Estimates, from a fitted model

Columns: ML-estimated forbidden gap [electron volts]; ML-estimated average volume per atom [Å³]; ML-estimated melting temperature [kelvin]; ML-estimated formation enthalpy [eV atom⁻¹]; ML-estimated total thermal conductivity [W/(m K)]
CaHfO5Si | 6.48 12.50 2065 -3.6 3.74
Cd1.728V0.192O0.9Re0.18 | 0.64 16.58 1172 -0.8 1.40
LiCdSb | 0.62 24.1 966 -0.44 3.12
Mg0.65Mn0.35SiN2 | 4.17 11.02 1895 -1.3 9.9
Bi0.1Sb1.9PbO6 | 3.45 14.53 1469 -1.6 3.86
orthorhombic K2Sr3(P2O7)2 (P2_12_12_1, orthorhombic) | 6.95 14.81 1435 -3.0 1.40
CrSe2.97Te0.03 | 0.63 21.4 1032 -0.48 1.94
Ba0.9Cd0.1Te | 2.73 40.4 1682 -1.9 1.42
Ga1.19Cu0.81Se2.01 | 1.58 22.1 1312 -0.61 4.59
Tl2In2SiSe6 | 2.00 28.8 935 -0.58 0.430
Fe2BV0.45P2.55O12 | 3.05 11.56 1235 -2.3 4.21
EuCu0.9Ag0.1Mo3S8 | 0.64 18.72 1434 -1.0 2.57
ReSe8Cl6 | 1.52 27.6 457 -0.37 0.92
CsAl0.98In0.02SiO4 | 6.82 16.37 1568 -3.1 2.04
NaHgAs0.97Fe0.03S3 | 2.21 23.7 725 -0.52 0.62
CsRbSnTeO6 | 3.24 16.09 1380 -1.8 2.20
orthorhombic Mg0.08Ca0.92RuO3 (Pnma, orthorhombic) | 0.52 11.24 1812 -2.1 4.39
K3Nb9(TeO8)4 | 3.39 14.85 1382 -2.4 1.57
VGeTe3 | 0.29 27.1 1036 -0.34 1.47
CuCl0.1Br1.9 (C2/m) | 1.57 25.7 570 -0.49 1.57
BaYb2S4 | 2.43 24.6 1891 -2.3 1.43
Al0.7P0.3 | 1.22 18.86 1262 -0.34 11.0
La2Mn0.9Ge0.1CoO6 | 1.20 11.77 1863 -2.8 2.70
KIn3S5 | 2.41 24.5 1137 -0.9 1.46
monoclinic Ba2NaRb3S5 (C2/m, monoclinic) | 2.71 31.6 1167 -1.6 0.65
Ba3Ta2Zn0.62Cd0.38O9 | 4.26 14.02 2037 -3.1 2.08
CdTe0.25Se0.75 | 1.49 29.2 1429 -0.66 3.20
BaCeGe2S6 | 2.29 24.5 1388 -1.5 0.82
Nd2TeSnO6 | 3.19 14.86 1763 -2.6 1.73
BaK(BS2)3 | 3.41 24.0 921 -1.1 1.30
Tl2Li0.3Cu1.7SnS4 | 1.40 22.7 904 -0.46 0.57
Sr2Ru7O16 | 0.33 11.75 1581 -1.5 4.14